Surrogate-model predictions

| crystal | space group | system | theory | remark | transition level above valence band (+3/+1) [eV] |
|---|---|---|---|---|---|
| θ-Al2O3 | C2/m | single Si atom replacing Al directly beside a single P atom replacing Al | ML-HSE06 | shallow levels aren't counted | 3.74 |